| formula | functional | remark | valence offset (film less substrate) [eV] |
|---|---|---|---|
| Nd2S3 (101)/NdRhO3 (100) interface | ML-r²SCAN+rVV10 with HSE06 band edges | 4f levels left out | 0.26 |
| Cu3TaSe4 (110)/TeO2 (101) interface, fit 2 | ML-r²SCAN+rVV10 with HSE06 band edges | - | 2.13 |
| NaYS2 (0001)/Cu2SiSe3 (010) interface | ML-r²SCAN+rVV10 with HSE06 band edges | - | 0.67 |
| SrIn2P2 (0001)/Li3As (10-11) interface | ML-r²SCAN+rVV10 with HSE06 band edges | - | 0.74 |
| RbErS2 (10-14)/Sr4As2O (001) interface, fit 2 | ML-r²SCAN+rVV10 with HSE06 band edges | 4f levels left out | -1.59 |
| trigonal La2O3 (0001)/ZnTe (100) interface, fit 2 | ML-r²SCAN+rVV10 with HSE06 band edges | - | -2.31 |
| P4/nmm BiOBr(001) on P2/c InNbO4(010) | ML-r²SCAN+rVV10 with HSE06 band edges | - | -0.26 |
| Gd2Ti2O7 (110)/BeO (10-10) interface | ML-r²SCAN+rVV10 with HSE06 band edges | 4f levels left out | 0.05 |
| R-3m B6As(10-11) on R-3 MgPSe3(0001) | ML-r²SCAN+rVV10 with HSE06 band edges | - | -0.63 |
| monoclinic BiVO4 (010)/Ca3VN3 (100) interface | ML-r²SCAN+rVV10 with HSE06 band edges | - | -2.39 |
| BaO2H2 (10-1)/tetragonal BaTiO3 (210) interface | ML-r²SCAN+rVV10 with HSE06 band edges | - | -1.08 |
| CaHBr (001)/Ca2Ta2O7 (110) interface | ML-r²SCAN+rVV10 with HSE06 band edges | - | -1.54 |
| cubic C (111)/Sb2S3 (100) interface | ML-r²SCAN+rVV10 with HSE06 band edges | - | -0.69 |
| P63mc PbI2(0001) [4H polytype] on Pnma CsPbBr3(010) | ML-r²SCAN+rVV10 with HSE06 band edges | - | -0.95 |
| Fm-3m SrF2(111) on Fd-3m La2Zr2O7(110) | ML-r²SCAN+rVV10 with HSE06 band edges | - | -2.79 |
| cubic CdSe (110)/HfPdSn (110) interface | ML-r²SCAN+rVV10 with HSE06 band edges | - | -1.53 |
| SrTe (100)/LiI (100) interface | ML-r²SCAN+rVV10 with HSE06 band edges | - | 1.38 |
| Sr2Sn (100)/hexagonal CuAlO2 (11-20) interface | ML-r²SCAN+rVV10 with HSE06 band edges | - | 2.48 |
| AlSb (111)B/AgScO2 (01-12) interface | ML-r²SCAN+rVV10 with HSE06 band edges | - | 2.25 |
| F-43m Li2AgSb(110) on P4/nmm ThOTe(001) | ML-r²SCAN+rVV10 with HSE06 band edges | - | 1.31 |
| MgGeO3 (010)/ScAlN2 (010) [wurtzite (10-10)] interface | ML-r²SCAN+rVV10 with HSE06 band edges | - | -2.54 |
| AlInN2 (110) [wurtzite (10-10)]/InP (111)B interface | ML-r²SCAN+rVV10 with HSE06 band edges | - | -0.95 |
| La2Si2O7 (011)/cubic CdSe (100) interface, fit 3 | ML-r²SCAN+rVV10 with HSE06 band edges | - | -1.85 |
| KMgF3 (100)/cubic ZrO2 (110) interface | ML-r²SCAN+rVV10 with HSE06 band edges | - | -3.10 |